Estimates, from a fitted model

Columns: ML-estimated band gap energy [eV]; ML-estimated Debye temperature Θ_D [K]
Ga$_{1.94}$Au$_{0.06}$Se$_{2.95}$ is 2.06 236
Te$_{2.8}$Co$_{2}$W$_{0.2}$O$_{8}$ is 3.36 286
Al$_{0.97}$Mn$_{0.03}$P is 2.36 512
Cs$_{2}$PtBr$_{5.57}$I$_{0.43}$ is 1.64 112
K2Si(AsS3)2 is 2.33 213
Al$_{0.68}$Ga$_{0.32}$N is 4.95 805
Pb2Ti4S9F0.4Cl1.6 is 1.28 249
Ag$_{3}$As$_{0.35}$Bi$_{0.65}$S$_{3}$ is 1.68 139
Na$_{0.8}$Li$_{12.2}$P$_{4}$N$_{10}$Cl$_{3}$ is 5.11 594
FeBi(SeS3)3 is 1.23 191
Ca$_{3}$Zr$_{2}$MoS$_{9}$ (C2/m) is 1.30 335
Sn$_{0.92}$Ba$_{0.08}$S$_{2}$ is 2.07 231
Ta$_{7}$Co$_{3}$O$_{19}$ is 3.13 465
NH4HgBr3 is 3.11 141
RbW$_{2}$O$_{6}$ is 2.50 340
Sb$_{1.8}$Bi$_{0.2}$Se$_{3}$ is 1.02 175